Estimates, from a fitted model

Columns: ML-estimated heat of formation [eV atom⁻¹]; ML-estimated bulk modulus K [gigapascals]; ML-estimated modulus of rigidity [GPa]; ML-estimated hardness [GPa]
ZnPd5, -0.24 180 54 2.1
Ni11O3, -0.34 180 66 3.5
CuAs2, -0.07 80 40 5.0
RuSi0.21Ge0.79 (P2_13, No. 198), -0.41 190 80 10
K2Ti3O7 (P2_1/m, No. 11), -3.0 90 44 5.1
HfZn13, -0.15 90 50 3.6
CeZn4, -0.33 68 34 3.0
EuSe0.12S0.88I, -1.9 32 15 1.6
Co3Al, -0.25 170 64 3.1
ReH8N2Cl6, -0.68 15 7.8 1.1
LiErTe2, -1.4 35 22 1.5
Bi4S5, -0.31 40 19 1.2
Ba2TeO5, -2.4 90 43 5.4
Ta2PGe (P6_3/mmc, No. 194), -0.64 200 100 6.7
K3MnI5Cl6, -1.2 13 5.5 0.69
HoTeCrO6, -2.4 160 80 9
Zr2Ga0.1Li0.9N, -1.0 120 65 7.0
P4Pt5, -0.53 190 46 6.8
I3N, 0.35 8 5.3 0.69
TaAlS4, -1.2 39 24 2.9
Fe2Ag3O4, -1.0 130 35 3.6
Sn1.5Si0.5O4, -2.2 220 110 14
Ni5Ti2, -0.41 180 80 5.3
Co10.2Mo2.8, -0.02 230 100 6.3
ZnTeO4, -1.4 160 73 7.4
CeMg2, -0.12 38 19 1.8
Ce23Gd4Ni6, -0.21 29 14 1.0
NaPd2, -0.19 100 38 2.6
InCl3, -1.4 13 7.8 0.68
Mn3N1.17Sb0.78, -0.33 100 59 5.6
NaBiF4, -2.6 54 25 1.4
Fe3RhO6, -1.5 210 75 10